Within ML-r2SCAN+rVV10, amorphous Na<sub>2</sub>O-Y<sub>2</sub>O<sub>3</sub>-GeO<sub>2</sub> (molar ratio 52.6:22.8:24.6) (remark: a learned potential made the glass) is found to have a Young's modulus of 58 GPa. Fe<sub>68</sub>B<sub>22</sub>Si<sub>10</sub> glass was studied in ML-r²SCAN (remark: a learned potential made the glass; the modulus is about 15% above a fully relaxed glass's), where its Young's modulus equals 186 GPa. amorphous Sr84Lu16 oxide was studied in ML-r2SCAN+rVV10 (remark: a learned potential made the glass), where its Young's modulus equals 57 GPa. amorphous ZnO-Y<sub>2</sub>O<sub>3</sub> (molar ratio 85.1:14.9) was studied in ML-r2SCAN+rVV10 (remark: a learned potential made the glass), where its Young's modulus equals 93 GPa. amorphous HfO<sub>2</sub>/In<sub>2</sub>O<sub>3</sub>/SnO<sub>2</sub>-doped ZnO (9.6 mol% HfO<sub>2</sub>, 6.4 mol% In<sub>2</sub>O<sub>3</sub> and 3.2 mol% SnO<sub>2</sub>) was studied in ML-r2SCAN+rVV10 (remark: a learned potential made the glass), where its Young's modulus equals 101 GPa. amorphous Al<sub>2</sub>O<sub>3</sub>-Y<sub>2</sub>O<sub>3</sub> (28 mol% Y<sub>2</sub>O<sub>3</sub>, balance Al<sub>2</sub>O<sub>3</sub>) was studied in ML-r2SCAN+rVV10 (remark: a learned potential made the glass), where its Young's modulus equals 132 GPa. Within ML-r2SCAN+rVV10, amorphous Ge<sub>35</sub>Si<sub>33</sub>S<sub>32</sub> (remark: a learned potential made the glass) is found to have a Young's modulus of 62 GPa. amorphous La<sub>2</sub>O<sub>3</sub>-ZrO<sub>2</sub>-SiO<sub>2</sub> (molar ratio 56.2:28.1:15.6) was studied in ML-r2SCAN+rVV10 (remark: a learned potential made the glass), where its Young's modulus equals 87 GPa. amorphous Al70Hf25Si5 oxide was studied in ML-r2SCAN+rVV10 (remark: a learned potential made the glass), where its Young's modulus equals 151 GPa. Ti<sub>71</sub>B<sub>16</sub>Hf<sub>13</sub> glass was studied in ML-r²SCAN (remark: a learned potential made the glass; the modulus is about 15% above a fully relaxed glass's), where its Young's modulus equals 109 GPa. Ti<sub>72</sub>Bi<sub>28</sub> glass (2.310 g/cm3) was studied in ML-r2SCAN+rVV10 (remark: a learned potential made the glass), where its Young's modulus equals 81 GPa. Within ML-r2SCAN+rVV10, amorphous ZnO-GeO<sub>2</sub>-Al<sub>2</sub>O<sub>3</sub>-SnO<sub>2</sub> (molar ratio 54.3:20.7:8.7:16.3) (remark: a learned potential made the glass) is found to have a Young's modulus of 102 GPa.